Approximate values from a learned model for real and hypothetical materials.

Calculations on MoRh2Ga8 (Immm, orthorhombic) with ML-r2SCAN meta-GGA yield an incompressibility of 134 GPa. With ML-r²SCAN+rVV10 with HSE06 band edges, we obtain for tetragonal TaP(001) on top of orthorhombic Gd3NbO7(100) (remark: this method failed a lab check; 4f levels left out) an n-type Schottky barrier of 0.52 eV. With ML-HSE06 with spin–orbit coupling, we obtain for InP/In0.25Al0.625Ga0.125As, pseudomorphic on InAs0.1875P0.8125(001) (remark: this method failed a lab check) a CBM of the second layer relative to the first layer of 0.40 eV. With ML-r2SCAN meta-GGA, we obtain for the (110) surface of AgRh4Si2 (Pnma) a surface formation energy of 1.81 J/m^2. Calculations on Li substituting for Zn in Cu2ZnSiS4 (I-42m, tetragonal) with ML-HSE06 hybrid DFT (remark: further charges may be stable) yield an acceptor ionization energy (-/0) of 0.13 eV. Calculations on Sr2YTaO6 (C2/m) (at 300 K) with ML-r2SCAN meta-GGA yield a monoisotopic lattice thermal conductivity of 2.80 W m⁻¹ K⁻¹. Calculations on LiAc2Cr4AgO16 (C2/m, monoclinic) with ML-r2SCAN meta-GGA yield a formation enthalpy of -2.28 eV atom⁻¹. With ML-r²SCAN with HSE06 band edges, we obtain for a TiIr contact on Cd2SeTe(001) (remark: this method failed a lab check) an n-type Schottky barrier of 0.03 eV.